ML estimates

With ML-r2SCAN+rVV10 with HSE06 band edges, we obtain for Fddd Sc2S3(001) on P4mm BaTiO3(110) a valence band offset E_v(Sc2S3) − E_v(BaTiO3) of 1.79 eV.

With ML-r2SCAN+rVV10 with HSE06 band edges, we obtain for MoO3(100) [Pnma] with a Ba2ZnN2(101) [I4/mmm] overlayer a valence band offset E_v(Ba2ZnN2) − E_v(MoO3) of 2.49 eV.

Calculations on KPrS2(10-14) [R-3m] with a Cu2SnS3(010) [Cc] overlayer with ML-r2SCAN+rVV10 with HSE06 band edges (remark: 4f levels left out) yield a valence band offset E_v(Cu2SnS3) − E_v(KPrS2) of 1.21 eV.

With ML-r2SCAN+rVV10 with HSE06 band edges, we obtain for Bi2TeO6(010) [Cmce] with a SiO2(001) [P41212] overlayer a valence band offset E_v(SiO2) − E_v(Bi2TeO6) of -1.09 eV.

With ML-r2SCAN+rVV10 with HSE06 band edges, we obtain for TbN(100) [Fm-3m] with a SrF2(110) [Fm-3m] overlayer (remark: 4f levels left out) a valence band offset E_v(SrF2) − E_v(TbN) of -5.94 eV.

Calculations on CaMg2Sb2(0001) [P-3m1] with a Ba4As2O(101) [I4/mmm] overlayer with ML-r2SCAN+rVV10 with HSE06 band edges yield a valence band offset E_v(Ba4As2O) − E_v(CaMg2Sb2) of -0.27 eV.

With ML-r2SCAN+rVV10 with HSE06 band edges, we obtain for MoTe2(0001) [P63/mmc] with an InF3(10-14) [R-3c] overlayer a valence band offset E_v(InF3) − E_v(MoTe2) of -5.27 eV.

Calculations on RbF(100) [Fm-3m] with a ZnSnP2(110) [I-42d] overlayer with ML-r2SCAN+rVV10 with HSE06 band edges yield a valence band offset E_v(ZnSnP2) − E_v(RbF) of 3.46 eV.

Calculations on AgTcO4(001) [I41/a] with a RbTmO2(0001) [R-3m] overlayer, coincidence cell 2 with ML-r2SCAN+rVV10 with HSE06 band edges (remark: 4f levels left out) yield a valence band offset E_v(RbTmO2) − E_v(AgTcO4) of 1.64 eV.

Calculations on YScO3(001) [Pnma] with a BaMg2Bi2(0001) [P-3m1] overlayer with ML-r2SCAN+rVV10 with HSE06 band edges yield a valence band offset E_v(BaMg2Bi2) − E_v(YScO3) of 3.58 eV.

With ML-r2SCAN+rVV10 with HSE06 band edges, we obtain for AlF3(11-20) [R-3c] with a Bi2Te3(0001) [R-3m] overlayer, coincidence cell 2 a valence band offset E_v(Bi2Te3) − E_v(AlF3) of 7.04 eV.

Calculations on Sr2Ta2O7(010) [Cmcm] with a MgGeAs2(001) [I-42d] overlayer with ML-r2SCAN+rVV10 with HSE06 band edges yield a valence band offset E_v(MgGeAs2) − E_v(Sr2Ta2O7) of 3.57 eV.

With ML-r2SCAN+rVV10 with HSE06 band edges, we obtain for MgAl2C2(0001) [P-3m1] with an AgAlTe2(103) [I-42d] overlayer a valence band offset E_v(AgAlTe2) − E_v(MgAl2C2) of -0.29 eV.

Calculations on CuGaO2(01-12) [R-3m] with a Dy2O3(110) [Ia-3] overlayer with ML-r2SCAN+rVV10 with HSE06 band edges (remark: 4f levels left out) yield a valence band offset E_v(Dy2O3) − E_v(CuGaO2) of -1.63 eV.

Calculations on Ca2GeO4(010) [Pnma] with a LaCuOS(102) [P4/nmm] overlayer with ML-r2SCAN+rVV10 with HSE06 band edges yield a valence band offset E_v(LaCuOS) − E_v(Ca2GeO4) of 3.01 eV.

Calculations on Pnma CuSbS2(001) on P63mc CdS(10-10) with ML-r2SCAN+rVV10 with HSE06 band edges yield a valence band offset E_v(CuSbS2) − E_v(CdS) of 0.82 eV.

Calculations on KNbO3(010) [Amm2] with a Ge(110) [Fd-3m] overlayer with ML-r2SCAN+rVV10 with HSE06 band edges yield a valence band offset E_v(Ge) − E_v(KNbO3) of 3.51 eV.

With ML-r2SCAN+rVV10 with HSE06 band edges, we obtain for InN(10-10) [P63mc] with a Sc4C3(110) [I-43d] overlayer a valence band offset E_v(Sc4C3) − E_v(InN) of 1.66 eV.

With ML-r2SCAN+rVV10 with HSE06 band edges, we obtain for BaZrO3(100) [Pm-3m] with a BaSnF6(11-20) [R-3] overlayer, coincidence cell 4 a valence band offset E_v(BaSnF6) − E_v(BaZrO3) of -4.02 eV.

Calculations on SnSb2Te4(0001) [R-3m] with a Ca4Al6O13(100) [I-43m] overlayer with ML-r2SCAN+rVV10 with HSE06 band edges yield a valence band offset E_v(Ca4Al6O13) − E_v(SnSb2Te4) of -2.10 eV.

Calculations on 6H SiC(0001)B with a Sb2Te3(0001) [R-3m] overlayer with ML-r2SCAN+rVV10 with HSE06 band edges yield a valence band offset E_v(Sb2Te3) − E_v(SiC) of 0.95 eV.

Calculations on GaN(110) [F-43m] with a BaS(100) [Fm-3m] overlayer with ML-r2SCAN+rVV10 with HSE06 band edges yield a valence band offset E_v(BaS) − E_v(GaN) of 0.08 eV.

With ML-r2SCAN+rVV10 with HSE06 band edges, we obtain for SiO2(101) [P41212] with a SnSe(010) [Cmcm] overlayer a valence band offset E_v(SnSe) − E_v(SiO2) of 4.25 eV.

With ML-r2SCAN+rVV10 with HSE06 band edges, we obtain for Cu2O(110) [Pn-3m] with a LaAlO3(110) [Pm-3m] overlayer a valence band offset E_v(LaAlO3) − E_v(Cu2O) of -2.52 eV.

Calculations on SrMg2Bi2(10-11) [P-3m1] with a ScN(100) [Fm-3m] overlayer with ML-r2SCAN+rVV10 with HSE06 band edges yield a valence band offset E_v(ScN) − E_v(SrMg2Bi2) of -1.26 eV.

With ML-r2SCAN+rVV10 with HSE06 band edges, we obtain for Na2O(111) [Fm-3m] with a Na2Se(111) [Fm-3m] overlayer a valence band offset E_v(Na2Se) − E_v(Na2O) of 0.09 eV.

Calculations on SrMg2N2(0001) [P-3m1] with a K2PtS2(013) [Immm] overlayer with ML-r2SCAN+rVV10 with HSE06 band edges yield a valence band offset E_v(K2PtS2) − E_v(SrMg2N2) of -0.72 eV.

With ML-r2SCAN+rVV10 with HSE06 band edges, we obtain for SrGeTeO6(11-22) [P312] with an InN(10-10) [P63mc] overlayer a valence band offset E_v(InN) − E_v(SrGeTeO6) of 2.53 eV.

Calculations on TaON(100) [P21/c] with a BaMoO4(001) [I41/a] overlayer with ML-r2SCAN+rVV10 with HSE06 band edges yield a valence band offset E_v(BaMoO4) − E_v(TaON) of -1.90 eV.

Calculations on CaGa4O7(110) [C2/c] with a Xe(111) [Fm-3m] overlayer with ML-r2SCAN+rVV10 with HSE06 band edges yield a valence band offset E_v(Xe) − E_v(CaGa4O7) of -0.96 eV.

With ML-r2SCAN+rVV10 with HSE06 band edges, we obtain for Y2O3(110) [Ia-3] with a Lu2O3(110) [Ia-3] overlayer a valence band offset E_v(Lu2O3) − E_v(Y2O3) of 0.23 eV.

With ML-r2SCAN+rVV10 with HSE06 band edges, we obtain for SrTe(100) [Fm-3m] with a CdP2(010) [Pna21] overlayer a valence band offset E_v(CdP2) − E_v(SrTe) of 0.43 eV.